ML-r2SCAN+rVV10 predicts that cubic platinum(111) on a cubic gold(110) substrate (remark: this method failed a lab check) has a work of separation of 3.1 J m-2.
ML-r2SCAN+rVV10 gives tetragonal pentamolybdenum trisilicide (110) on a hexagonal Nb4AlC3(0001) substrate (remark: this method failed a lab check) a work of separation of 4.6 J m-2.
ML-r2SCAN+rVV10 gives Fm-3m NaCl(100) on Cmc21 HfGeTe4(010), fit 2 (remark: this method failed a lab check) a work of separation of 0.2 J m-2.
ML-r2SCAN+rVV10 gives tetragonal iridium oxide (100) on a tetragonal AlInAs2(001) [zincblende (100)] substrate (remark: this method failed a lab check) a work of separation of 1.7 J m-2.
ML-r2SCAN+rVV10 predicts that hexagonal Nb2AlC(0001) on a cubic lead titanate (100) substrate (remark: this method failed a lab check) has a work of separation of 3.2 J m-2.
ML-r2SCAN+rVV10 gives hexagonal erbium(10-10) on a hexagonal titanium(10-10) substrate (remark: this method failed a lab check) a work of separation of 3.1 J m-2.
ML-r2SCAN+rVV10 gives rhombohedral RbTmS2(10-14) on a tetragonal molybdenum dioxide (100) substrate, lattice match 2 (remark: this method failed a lab check) a work of separation of 0.6 J m-2.
ML-r2SCAN+rVV10 gives cubic palladium(111) on a hexagonal hafnium(0001) substrate (remark: this method failed a lab check) a work of separation of 5.6 J m-2.